Values estimated by a neural network for materials that may not exist:

Within ML-DFT (r2SCAN), the MgSiTeO6(0001) surface [P312] is found to have a valence band maximum below the vacuum level of 6.59 eV. Fr2RbNiF6 [I4/mmm] was studied in ML-r²SCAN+U, where its effective hole mass equals 5.2 m_0. Within ML-DFT (r2SCAN), K2NiS2 [Immm] (remark: without LO-TO splitting) is found to have a highest optical phonon frequency at Γ of 345 cm-1. glassy GeAsS (atomic ratio Ge:As:S = 40:16:44) was studied in an ML model of a learned potential, where its volumetric mass density equals 3.64 g/cm^3. the ScMg8Tc(CN2)10(10-10) surface [P-3m1] was studied in ML-DFT (r2SCAN), where its surface energy γ equals 0.75 J m⁻². Within ML-r²SCAN+rVV10 with HSE06 band edges, the Ni (110)/CoF2 (101) interface (remark: this method failed a lab check) is found to have an n-SBH of 2.64 eV. Within ML-DFT (r2SCAN), the (11-20) surface of Nd5AsS4 [P63mc] is found to have a work function φ of 2.62 eV. the ZrGe2/AlGaN2 (000-1) interface was studied in ML-DFT (r2SCAN), where its interfacial energy σ equals 0.99 J m⁻². Within ML-DFT (r2SCAN), SrGaSn5 [P3m1] is found to have a predicted band gap of 0.00 eV. Within ML-r²SCAN with HSE06 band edges, ZrAs on InAlAs2(110) (remark: this method failed a lab check) is found to have an n-SBH of 0.51 eV. Within an ML model of a dielectric-dependent hybrid + SOC, the NaSbO3/PbZrO3 heterojunction grown on LaScO3(001) (remark: this method failed a lab check) is found to have a ΔEc (second layer relative to the first layer) of 2.05 eV. glassy Ta–Al–Bi–Ti–O (12.6 at.% Ta, 9.6 at.% Al, 8.2 at.% Bi, 3.8 at.% Ti and 65.8 at.% O) was studied in ML-r²SCAN+rVV10 (remark: a learned potential made the glass), where its ΔEf equals -2.77 eV per atom. Within ML-r²SCAN+rVV10, the Pb2InSbTe4(01-18) surface [R-3m] is found to have a work function φ of 4.22 eV. Within ML-r²SCAN+rVV10, ZnO (10−10) covered by Ca (111) (remark: this method failed a lab check) is found to have an interface separation energy of 2.00 J m⁻². the GaNbO3(010) surface [P21/c] (from the bulk band edges) was studied in ML-DFT (r2SCAN), where its valence band maximum below the vacuum level equals 5.20 eV. Within ML-r²SCAN+rVV10, 1L BiOCl/TiS2 is found to have an unrelaxed work of separation W_sep of 0.22 J m⁻². the Li2Cu(TeO4)2(100) surface [P-1] was studied in ML-r²SCAN+U+rVV10, where its surface energy γ equals 0.66 J m⁻². the Ge/AlAsSb (Sb content 50%) heterojunction grown on InP(110) was studied in ML-HSE06 + SOC (remark: this method failed a lab check), where its ΔEv (first layer relative to the second layer) equals 0.76 eV. Ti2Br [C2] was studied in ML-hybrid DFT (HSE06), where its predicted band gap equals 0.00 eV. Within ML-r²SCAN+rVV10, glassy Y–Sc–O (25.2 at.% Y, 14.8 at.% Sc and 60 at.% O) (remark: a learned potential made the glass) is found to have a volumetric mass density of 4.70 g/cm^3. amorphous Ta64Al22La8Si6 oxide was studied in ML-r²SCAN+rVV10 (remark: a learned potential made the glass), where its volumetric mass density equals 6.51 g/cm^3. Within ML-DFT (r2SCAN), a dilute Te solute in Rh is found to have a solution enthalpy referenced to the pure solute element of 0.37 eV. O on N's site in SrTiN2 [R-3m] was studied in ML-r²SCAN with HSE06 band edges (remark: further charges may be stable), where its (+/0) level relative to the valence band maximum equals 1.05 eV. Within ML-r²SCAN on a learned potential's paths, Br(i) diffusion in La3Si2O8Br [C2/c] (ion charge: -1, path: the easiest) is found to have a migration barrier of 0.15 eV. Ti and C on each other's sites in TiO(CO3) [P-1] (charge: 0) was studied in ML-DFT (r2SCAN), where its E_f (close antisite pair) equals 2.28 eV. The (11-21) surface of LaCaAg [P-62m] was studied in ML-DFT (r2SCAN), where its work function φ equals 2.95 eV. RbMg3Ge15C5O48 [C2/m] was studied in ML-hybrid DFT (HSE06), where its predicted band gap equals 0.96 eV. Within ML-DFT (r2SCAN), Ho6Zr3Nb3P9I2O44 [R3c] is found to have a bulk modulus B of 109 GPa. the EuSi2/SiGe (100) interface was studied in ML-r²SCAN with HSE06 band edges (remark: this method failed a lab check), where its n-SBH equals 0.68 eV. HfMo on amorphous HfO2 was studied in ML-DFT (r2SCAN) (remark: a learned potential made the glass), where its unrelaxed work of separation equals 3.62 J m⁻². Within ML-r²SCAN with HSE06 band edges, a vacancy on the N sublattice in BaTiN2 [P4/nmm] (remark: further charges may be stable) is found to have a (+/0) level relative to the valence band maximum of 1.86 eV. Within ML-r²SCAN+U+rVV10, BaSr2MnCl8 [P2/m] is found to have a predicted band gap of 4.73 eV.